Machine-learning estimates, not calculations

Crystal & Functional & Remark & Work of separation W_sep [J m⁻²] \\
\hline
Im-3m W(110) on R-3m Sb(0001) & ML-predicted r2SCAN+rVV10 & - & 1.91 \\
LiGa(111)/GaP(111)A stack & ML-predicted r2SCAN+rVV10 & this method failed a lab check: work of separation & 1.36 \\
I4/mmm Ba2HfS4(001) on Pm-3m RbCaF3(100) & ML-predicted r2SCAN+rVV10 & - & 0.6 \\
HoS(100)/HoTl(111) stack & ML-predicted r2SCAN+rVV10 & - & 1.26 \\
P63/mmc Ti2GaN(0001) on P4/mmm TiAl(001) & ML-predicted r2SCAN+rVV10 & - & 4.47 \\
P-3m1 ZrTe2(0001) on Fddd Ag2SO4(001) & ML-predicted r2SCAN+rVV10 & this method failed a lab check: work of separation & 0.4 \\
LaH₂(110)/PtSn(101̄0) stack & ML-predicted r2SCAN+rVV10 & - & 2.08 \\
Sb(0001)/AgCl(100) stack & ML-predicted r2SCAN+rVV10 & this method failed a lab check: work of separation & 0.56 \\
TaN(112̄0) [P6̄m2]/MgAl₂Se₄(0001) stack & ML-predicted r2SCAN+rVV10 & this method failed a lab check: work of separation & 0.71 \\
GdSb(100)/trigonal SiO₂(011̄1) stack & ML-predicted r2SCAN+rVV10 & this method failed a lab check: work of separation & 1.54 \\
ZrAl₃(001)/V₃B₄(001) stack & ML-predicted r2SCAN+rVV10 & - & 4.11 \\
Nb₃Te(111)/AuSn(0001) stack & ML-predicted r2SCAN+rVV10 & - & 3.36 \\